A fitted model's guesses for materials that may not exist:

Task: estimate the ML-r2SCAN+rVV10 shifted to the HSE06 gap result for Ba11H21NO7 (#4).
Answer: predicted optical absorption onset relative to E_g 0.16 eV